Estimated by a model fitted to DFT

ZrNi₃ (0001) (P6₃/mmc) on erbium antimonide (100) (Fm3̄m) / estimated r2SCAN+rVV10 / work per unit area to separate the interface into two free surfaces: 2.25 J/m²
NaMgAs (101) (P4/nmm) on PdP₂O₆ (010) (Pmna) / estimated r2SCAN+rVV10 / work per unit area to separate the interface into two free surfaces: 1.11 J/m²
LaRu₂ (100) (Fd3̄m) on calcium cyanamide (011̄2) (R3̄m) / estimated r2SCAN+rVV10 (remark: this method failed a lab check: work of separation) / work per unit area to separate the interface into two free surfaces: 0.98 J/m²
iron diphosphide (010) (Pnnm) on bismuth selenide (0001) (R3̄m) / estimated r2SCAN+rVV10 / work per unit area to separate the interface into two free surfaces: 0.27 J/m²
ruthenium (101̄1) (P6₃/mmc) on SrCaSn (100) (Pnma) / estimated r2SCAN+rVV10 (remark: this method failed a lab check: work of separation) / work per unit area to separate the interface into two free surfaces: 1.84 J/m²
platinum silicide (100) (Pnma) on gallium arsenide (100) (F4̄3m) / estimated r2SCAN+rVV10 (remark: this method failed a lab check: work of separation) / work per unit area to separate the interface into two free surfaces: 1.91 J/m²
Pmmn Cu3Ge(001) on P63mc CdS(10-10) / estimated r2SCAN+rVV10 (remark: this method failed a lab check: work of separation) / work per unit area to separate the interface into two free surfaces: 1.06 J/m²
I4/mmm La2BiO2(103) on P-4m2 Si3Ge(110) [diamond structure (100)] / estimated r2SCAN+rVV10 (remark: this method failed a lab check: work of separation) / work per unit area to separate the interface into two free surfaces: 1.38 J/m²
tungsten mononitride (0001) (P6̄m2) on yttrium tantalate (001) (P2/c) / estimated r2SCAN+rVV10 (remark: this method failed a lab check: work of separation) / work per unit area to separate the interface into two free surfaces: 2.36 J/m²
P213 PtAl(111) on F-43m ZnS(111)A / estimated r2SCAN+rVV10 (remark: this method failed a lab check: work of separation) / work per unit area to separate the interface into two free surfaces: 1.45 J/m²
gold (111) (Fm3̄m) on NbPd₃ (101) (I4/mmm) / estimated r2SCAN+rVV10 / work per unit area to separate the interface into two free surfaces: 3.83 J/m²
copper germanide (100) (Pmmn) on osmium (101̄0) (P6₃/mmc) / estimated r2SCAN+rVV10 / work per unit area to separate the interface into two free surfaces: 4.44 J/m²
SrBiO₃ (011) (P2₁/c) on MgMoN₂ (101̄0) (P6₃/mmc) / estimated r2SCAN+rVV10 / work per unit area to separate the interface into two free surfaces: 2.15 J/m²
scandium diboride (101̄1) (P6/mmm) on erbium antimonide (100) (Fm3̄m) / estimated r2SCAN+rVV10 / work per unit area to separate the interface into two free surfaces: 1.6 J/m²
Cu₃Au (110) (Pm3̄m) on potassium selenide (110) (Fm3̄m) / estimated r2SCAN+rVV10 (remark: this method failed a lab check: work of separation) / work per unit area to separate the interface into two free surfaces: 1.05 J/m²
niobium (110) (Im3̄m) on lanthanum indate (100) (Pnma) / estimated r2SCAN+rVV10 (remark: this method failed a lab check: work of separation) / work per unit area to separate the interface into two free surfaces: 3.08 J/m²